Machine-learning estimates, not calculations

β-Ga2O3, single H interstitial immediately neighbouring a single Na atom replacing Ga | estimated HSE06 | binding energy (positive if they attract) (Na_Ga(-2) + H_i(+1) → Na_Ga–H_i(-1)) 1.4 eV
wurtzite GaN (space group P63mc), interstitial N next to interstitial vanadium (V, which isn't a vacancy) | estimated HSE06 | pair binding energy for N<sub>i</sub><sup>0</sup> + vanadium<sub>i</sub><sup>+</sup> → (N<sub>i</sub>–vanadium<sub>i</sub>)<sup>+</sup> (positive = bound) 2.24 eV
B1 MgO, Te occupying one O site and the H interstitial on neighbouring sites | ML-predicted HSE06 | association energy for Te_O(+2) + H_i(+1) → Te_O–H_i(+3) -0.28 eV
diamond cubic Si, first-neighbour pair formed by Ni at an interstitial site and the K interstitial | ML-predicted HSE06 | association energy for K_i(+1) + Ni_i(0) → K_i–Ni_i(+1) 0.04 eV